Machine-learning estimates, not calculations

Compound, Functional, Remark, Result
Im-3m V (111) on C2/m As2Te3 (001), ML-predicted r2SCAN+rVV10, this method failed a lab check: work of separation, work per unit area to separate the interface into two free surfaces 3.89 J m-2
Fm-3m NdTe (100) on R-3m PtCoO2 (0001), ML-predicted r2SCAN+rVV10, -, work per unit area to separate the interface into two free surfaces 3.71 J m-2
Pm-3m NbO (110) on P6_222 NbSi2 (0001), ML-predicted r2SCAN+rVV10, -, work per unit area to separate the interface into two free surfaces 2.55 J m-2
Pm-3m RuAl (111) on R-3m PdCoO2 (01-15), ML-predicted r2SCAN+rVV10, -, work per unit area to separate the interface into two free surfaces 3.7 J m-2
Cmcm NbB(001) on R-3c Ni3C(10-14), ML-predicted r2SCAN+rVV10, -, work per unit area to separate the interface into two free surfaces 4.87 J m-2
I4/mmm ZrAl3 (101) on Immm RbO (011), ML-predicted r2SCAN+rVV10, this method failed a lab check: work of separation, work per unit area to separate the interface into two free surfaces 0.41 J m-2
P6_3/mmc Re (10-10) on P6_3/m PrBr3 (11-20), ML-predicted r2SCAN+rVV10, this method failed a lab check: work of separation, work per unit area to separate the interface into two free surfaces 0.7 J m-2
Fm-3m ThGe (100) on P-62m Pt2Ge (10-10), ML-predicted r2SCAN+rVV10, -, work per unit area to separate the interface into two free surfaces 2.99 J m-2
Immm V3B4(001) on Pnma Nb2C(201), ML-predicted r2SCAN+rVV10, -, work per unit area to separate the interface into two free surfaces 5.68 J m-2
K (110) on top of ZrSiO4 (101) (zircon type), ML-predicted r2SCAN+rVV10, this method failed a lab check: a work of adhesion's change between two substrates, reversible work per unit area to separate the interface into two free surfaces 0.89 J m-2
P6_3/mmc NiAs (10-10) on P6/mmm LaGa2 (10-11), ML-predicted r2SCAN+rVV10, -, work per unit area to separate the interface into two free surfaces 1.91 J m-2
R-3m KHoS2 (10-14) on F-43m AlAs (110), ML-predicted r2SCAN+rVV10, -, work per unit area to separate the interface into two free surfaces 0.69 J m-2